Approximate values: calculated results with some random noise added.

For the relative energy when substituting for Ga in the 8th GaAs atomic layer (main interface site = 0) of the Mn-on-Al or Mn-on-Ga substitutional defect at the interface of AlAs on (001) GaAs (1.56 x 10^14 cm^-2), approximate DFT-r2SCAN yields -0.02 eV.
For the energy for Ge-site substitution in the second atomic layer of Ge with respect to the main interfacial site of the Ge/Si(110) heterostructure with an interfacial Ge or Si atom replaced by In (1.59 x 10^14 cm^-2), approximate DFT-HSE06 yields about 0.0 eV.
For the Zn-on-Ga or Zn-on-In substitutional defect at the interface of In0.5Ga0.5As on (001) InP (1.43 x 10^14 cm^-2), the approximate DFT-r2SCAN energy at the Ga site in the second atomic layer of In0.5Ga0.5As relative to the main interface site is -0.1 eV.
With exchange and correlation described by approximate DFT-HSE06, the dopant energy on the N sublattice deep inside AlN, relative to the primary interface site for the As-on-N substitutional defect at the interface of AlN on (0001)-oriented GaN (2.85 x 10^14 cm^-2) is about 1.42 eV.
The approximate DFT-HSE06 prediction for the solute energy measured from the principal interface site (substitutional for Ga, third GaAs atomic plane) of the Mn-on-Al or Mn-on-Ga substitutional defect at the interface of Al0.25Ga0.75As on (001) GaAs (1.56 x 10^14 cm^-2) is about 0.0 eV.
The approximate DFT-r2SCAN dopant energy on the Ge sublattice deep inside Si0.75Ge0.25, relative to the primary interface site for Bi in place of Ge or Si at the interface of Si0.75Ge0.25 on Si(110) (1.19×10¹⁴ per cm²) (remark: the alloy is an ordered stand-in) is about -0.04 eV.
The approximate DFT-r2SCAN number for the dopant energy on the Ga sublattice deep inside Al0.25Ga0.75As, relative to the primary interface site of Si in place of Al or Ga at the interface of Al0.25Ga0.75As on GaAs(001) (1.56×10¹⁴ per cm²) is 0.0 eV.
For substitutional Pb on the Ge site at the GaAs/Ge(110) interface (1.46 x 10^14 cm^-2), approximate DFT-r2SCAN gives the relative energy when substituting for Ge in the bulk-like region of Ge (main interface site = 0) as 0.12 eV.
Applied to the Si0.5Ge0.5/Ge(001) heterojunction with an interfacial Ge or Si atom replaced by Sn (1.55 x 10^14 cm^-2) (remark: the alloy is an ordered stand-in), approximate DFT-r2SCAN gives the relative energy when substituting for Ge in the bulk-like region of Ge (main interface site = 0) as about 0.01 eV.
